The following values are all machine-learning estimates of the named functional's results, rather than calculations or measurements. Some random noise has been added.

Note that the ML-predicted HSE06 defect-pair binding energy (all species neutral, positive for attraction) for one Pd atom in an interstitial position and Se at a site normally held by Si side by side in SiGe, ordered as zinc blende (the real alloy is random) is about 1.01 eV.
Estimated binding energy (drop in energy from two distant neutral defects to one neutral pair) for Nb occupying one Ge site directly beside a single Al atom replacing Si in SiGe, ordered as zinc blende (the real alloy is random) (ML-predicted HSE06): about 0.71 eV.
The ML-predicted HSE06 functional places the pairing energy (isolated neutral defects minus neutral pair, positive if bound) for an extra S atom between lattice sites directly beside the Ni_Si substitutional defect in Si at 1.83 eV.
The table lists the ML-predicted HSE06 interstitial trapping energy (energy before capture minus energy after, neutral charge states throughout) for W at an interstitial site added to a dopant-vacancy complex of composition CV in germanium as 4.78 eV.
When SiGe, ordered as zinc blende (the real alloy is random) with Mg at a site normally held by Si sitting right next to the O_i defect is treated with ML-predicted HSE06, the neutral binding energy (referenced to the two isolated neutral defects, positive if pairing is favoured) is 0.2 eV.
The ML-predicted HSE06 neutral-interstitial binding energy for the defect in Si made by adding the N_i defect to a vacancy whose nearest neighbours include two As is 2.9 eV.
According to ML-predicted HSE06, the pair dissociation energy (energy needed to split the neutral pair into isolated neutral defects) for the nearest-neighbour pair of one Co atom in an interstitial position and one C atom in an interstitial position in Ge (Fd-3m) equals about 1.8 eV.
